C11H8Cl2N2OZn in C2/c, Mg_N
functional: ML-HSE06
remark: further charges may be stable
ε(0/+) − Ev: 1.87 eV